Surrogate-model predictions for real and hypothetical materials (not calculations)

Calculations on rhombohedral Cd₁₂Zn₄SeS₁₅ (R3m) with ML-r2SCANh yield a formation enthalpy of -0.9 eV per atom.
Calculations on the tetragonal indium(001)/orthorhombic rubidium pentasulfide (001) interface with ML-r2SCAN+rVV10 (remark: this method failed a lab check) yield a work of separation per unit area of 0.4 J/m².